Learned estimates of DFT results for real and hypothetical materials (not first-principles results).

ML-r2SCAN run on monoclinic ordered Hf0.75Ti2.25BiBO9 [P21/c] finished: hole mass = 5.0 m_e
ML-r2SCAN run on orthorhombic La6PtAl5(132) slab [Cmmm] finished: work function = 3.13 eV
ML-r2SCAN+rVV10 run on a-(Nb2O5)0.8(P2O5)0.15(B2O3)0.05 (remark: a learned potential made the glass) finished: formation energy = -2.75 eV/atom
ML-r2SCAN run on MgSi5 [P21/m] finished: bulk modulus = 78 GPa